## Ru2PdAl3(312) surface (P4/mmm)
ML-r²SCAN results
γ_surf: 2.43 J m⁻²

## Fe6CoZn2(219) surface (I4/mmm)
ML-r²SCAN results
γ_surf: 2.20 J m⁻²

## SiNi5Sn6Au2Se10(10-1) surface (P2/m)
ML-r²SCAN results
γ_surf: 0.38 J m⁻²

## TlAl5S6(100) surface (P21/m)
ML-r²SCAN+rVV10 results
γ_surf: 0.20 J m⁻²

## silver(II) fluorosulfate (AgS2O6F2) (P-1), (11-1) facet
ML-r²SCAN results
γ_surf: 0.12 J m⁻²

## TmCuGe2As3P (Imm2), (001) surface
ML-r²SCAN results
γ_surf: 0.68 J m⁻²

## LaNiNb2N4(110) surface (Cmcm)
ML-r²SCAN results
γ_surf: 1.41 J m⁻²

## IrInCo(111) surface (F-43m)
ML-r²SCAN results
γ_surf: 1.27 J m⁻²

## Tl8O (I4/m), (231) surface
ML-r²SCAN results
γ_surf: 0.23 J m⁻²

## NiCo3Te8 (R-3m), (0001) surface
ML-r²SCAN results
γ_surf: 0.17 J m⁻²

## ScAlF6(3-1-21) surface (R-3)
ML-r²SCAN results
γ_surf: 0.96 J m⁻²

## Zr5Sr4(001) surface (P41212)
ML-r²SCAN results
γ_surf: 0.47 J m⁻²